Surrogate-model predictions

When hexagonal YSi2 (10-10) deposited on rhombohedral RbHoS2 (0001) is calculated with ML-r2SCAN+rVV10 (remark: this method failed a lab check: work of separation), the work of separation per unit area is 0.26 J/m². When Fm-3m Pt(110) on R32 Ni3S2(01-12) is calculated with ML-r2SCAN+rVV10, the work of separation per unit area is 4.12 J/m². We ran ML-r2SCAN+rVV10 on cubic PrH2 (111) deposited on face-centered cubic Pt (100) and found that its work of separation per unit area is 3.81 J/m². When cubic PbS (100) deposited on tetragonal GeO2 (110) is calculated with ML-r2SCAN+rVV10, the work of separation per unit area is 0.48 J/m².